Machine-learned estimates follow: all values approximate what the named method would give, and none is a calculation or measurement. Some random noise has been added.

This section concerns the Ru(0001)/Si3N4(10-10) (β-silicon nitride structure) interface after the addition of an amount of O equivalent to 1/3 ML (remark: this method failed its lab check), whose relaxed separation work in estimated r2SCAN+rVV10 is 1.80 J/m^2.
The estimated HSE06 hybrid DFT data give the total binding energy (fully separated minus clustered, neutral charge states throughout) for the vacancy-centred Ga2PV cluster in diamond cubic Si as 4.57 eV.
Here the complex binding energy for neutral defects (positive if bound) for the N-Li pair (N_i–Li_i) in theta-Al2O3 is given by estimated HSE06 hybrid DFT as 3.7 eV.
The segregation energy (minimum dopant energy over interface sites minus its energy within the semiconductor) that estimated r2SCAN meta-GGA assigns to one vanadium atom in an interstitial position where Gd5Si3 meets Si(111) (remark: an idealized interface) is about -1.7 eV.
For reference, the estimated HSE06 hybrid DFT binding energy (positive if they attract) (between neutral defects) for the Sc<sub>Cu</sub>–Fe<sub>Cu</sub> pair in cuprite copper(I) oxide is 1.47 eV.
The estimated r2SCAN+rVV10 work of separation (relaxed, with the impurity staying on whichever surface gives the lower energy) for the interface between Ca(001) and Ga2O3(100) (β-gallia structure) containing Mg at a dose of 5.7e14 cm^-2 (remark: this method failed a lab check: a work of adhesion's change between two substrates) is 1.63 J/m^2.
The dopant segregation energy (positive if the dopant prefers the semiconductor interior to every interface site) for O at an interstitial site at the V3B2 (relaxed from COD 1510850)/SiGe(001) interface (remark: an idealized interface), according to estimated r2SCAN meta-GGA, is -1.2 eV.
